Estimates, from a fitted model

For each compound: ML-estimated conduction-band effective mass [m₀]; ML-estimated thermal conductivity [W/(m K)]; ML-estimated shear modulus μ [GPa]; ML-estimated melting point [K]
Cs₂SiI₆ 0.482 0.438 5.1 720
Pb0.94Eu0.06Te 0.069 1.59 23.4 1215
V₃C₉Te₂₂ 1.48 2.27 8.0 646
K₃BiBr₆ 1.53 0.424 6.5 771
Cd₁.₁₅In₁.₇Sn₀.₁₃₈Hf₀.₀₁₂O₄ 0.220 4.62 49.0 1798
ScZn₂AlO₅ 0.475 9.6 67 2095